Surrogate-model predictions for known or invented materials (not first-principles results):

The (001) surface of Y3Ga4Al in Immm was studied in ML-r2SCAN, where its surface energy equals 1.01 J/m².
The (0001) facet of K₄ZnSbAs in R3m was studied in ML-r2SCAN, where its surface energy equals 0.15 J/m².
Within ML-r²SCAN+rVV10, the (1 0 1̄) facet of V₈AgGe₇I₁₆ in C2/c is found to have a surface energy of 0.21 J/m².
Within ML-r2SCAN, the (1 1 3) facet of ordered V₂W₀.₅Mo₂.₅ in P4/mmm is found to have a surface energy of 3.30 J/m².
The (010) surface of NaMoN2 in Pbca was studied in ML-r2SCAN, where its surface energy equals 0.79 J/m².
Within ML-r²SCAN+rVV10, the (2 0 1̄) facet of Rb₂U₂ZrSe₆ in C2/m is found to have a surface energy of 0.45 J/m².
Within ML-r2SCAN, the (0 1 1) facet of RbNdZnTe₃ in Cmcm is found to have a surface energy of 0.28 J/m².
The (0 0 1) facet of TmMnGe in P4/nmm was studied in ML-r2SCAN, where its surface energy equals 1.15 J/m².
Within ML-r2SCAN, the (170) surface of Nb10V14InSi7H2 in Cmmm is found to have a surface energy of 2.41 J/m².
The (0 0 1) facet of LiBa₃RuNb₄O₁₅ in P1̄ was studied in ML-r2SCAN, where its surface energy equals 0.80 J/m².
The (1 1 0) facet of Li₂InTeO₄ in Pmn2₁ was studied in ML-r²SCAN+rVV10, where its surface energy equals 0.50 J/m².
Within ML-r²SCAN+rVV10, the (001) surface of RuInGa2 in P21/c is found to have a surface energy of 1.55 J/m².
Within ML-r2SCAN, the (1 1 1) facet of CuPd₅Te₈ in F4̄3m is found to have a surface energy of 0.42 J/m².
The (4 0 1̄) facet of Na₂Ga₂O₃ in C2/m was studied in ML-r2SCAN, where its surface energy equals 0.77 J/m².
The (0 0 1) facet of LiV₇₂Ge₂₃N₂₄ in Fmm2 was studied in ML-r2SCAN, where its surface energy equals 1.70 J/m².
Within ML-r²SCAN+U+rVV10, the (1 0 3̄) facet of Sr₂Ni(PO₄)₂ in P2₁/c is found to have a surface energy of 0.83 J/m².